crystal  symmetry  case  functional  remark  result
(111) YAu3Al2 surface  Pnma  -  ML-r²SCAN  -  work function φ 4.04 eV
LiAl2TaN4  P1  evaluated at temperature T = 300 K  ML-r²SCAN  -  isotopically pure lattice thermal conductivity 37 W/m·K
amorphous Mo54Si41Al5  -  -  ML-r²SCAN  a learned potential made the glass  mass density 7.39 g cm⁻³
Cr(110) on Sb2O3(100) (valentinite structure)  -  -  ML-r²SCAN+rVV10 with HSE06 band edges  -  electron injection barrier 1.03 eV
(10-3) Ca2Y2HfSi3O13 surface  P-1  from the bulk band edges  ML-HSE  -  VBM depth below vacuum 8.03 eV
Nb2Ir2TiBi  I-42d  -  ML-r²SCAN  -  bulk modulus 190 GPa
monolayer Bi2Se3 on As(0001)  -  -  ML-r²SCAN+rVV10 with HSE06 band edges  this method failed a lab check  electron injection barrier -0.67 eV
Si0.46875Ge0.53125/Si0.25Ge0.75 heterojunction, coherently strained to (110)-oriented Si  -  -  ML-HSE06+SOC  this method failed a lab check  barrier height for holes going from Si0.46875Ge0.53125 to Si0.25Ge0.75 -0.23 eV
cubic SrO(100) covered by triclinic Ca2V2O7(001)  -  -  ML-r²SCAN+rVV10  this method failed a lab check  interfacial work of separation 0.79 J/m2
(001) La2Sc3Ga4 surface  P21/c  -  ML-RPBE  -  DFT-RPBE adsorption energy E_ads of O -2.89 eV
crystalline PdRu on amorphous HfO2  -  -  ML-r²SCAN  a learned potential made the glass  work of adhesion Wad for rigid separation 1.39 J/m2
trigonal BeF2(10-11) covered by cubic V3Ge(110)  -  -  ML-r²SCAN+rVV10  this method failed a lab check  interfacial work of separation 1.25 J/m2